Estimates for ideal, clean interfaces

film of Nb3Si(100) on TbZn(100) by estimated r²SCAN+rVV10 => work of separation 3.47 J/m²
film of Mg(0001) on AlSb(111)A by estimated r²SCAN+rVV10 (remark: this method failed a lab check: work of separation) => work of separation 0.84 J/m²
film of NbTe4(100) on TaTe4(100) by estimated r²SCAN+rVV10 => work of separation 0.42 J/m²
film of V3B4(001) on SrSn(001) by estimated r²SCAN+rVV10 => work of separation 2.06 J/m²
film of HgIn(10-14) on ilmenite-type CaSnO3(01-12) by estimated r²SCAN+rVV10 (remark: this method failed a lab check: work of separation) => work of separation 0.88 J/m²
Rh(111) on Mo2C(101) (ζ-Fe2N structure) by estimated r²SCAN+rVV10 (remark: this method has passed no lab check, and failed one on pairs that react) => work of separation 4.53 J/m²
film of YSi(001) on TbAs(100) by estimated r²SCAN+rVV10 => work of separation 1.31 J/m²
Imm2 Cu2SnTe3(010) on P6/mmm YCo5(0001) by estimated r²SCAN+rVV10 => work of separation 1.83 J/m²
film of Zr3O(0001) on ZrIr3(100) by estimated r²SCAN+rVV10 => work of separation 6.44 J/m²
film of NbP(101) on CuAu(110) by estimated r²SCAN+rVV10 => work of separation 3.05 J/m²
film of monoclinic MoO2(10-1) on BaMoO3(111) by estimated r²SCAN+rVV10 => work of separation 3.16 J/m²
film of Ir(111) on GaPO4(10-10) by estimated r²SCAN+rVV10 (remark: this method failed a lab check: work of separation) => work of separation 0.83 J/m²
film of LaPb3(110) on LaYO3(100) by estimated r²SCAN+rVV10 (remark: this method failed a lab check: work of separation) => work of separation 1.09 J/m²
Cmcm ScGe(010) on Pna21 CdP2(010) by estimated r²SCAN+rVV10 (remark: this method failed a lab check: work of separation) => work of separation 1.12 J/m²
film of TaN(10-10) (P-62m) on NaI(100) by estimated r²SCAN+rVV10 (remark: this method failed a lab check: work of separation) => work of separation 0.81 J/m²
P-3m1 CaZn2P2(0001) on P3121 BaZnO2(10-10) by estimated r²SCAN+rVV10 => work of separation 1.1 J/m²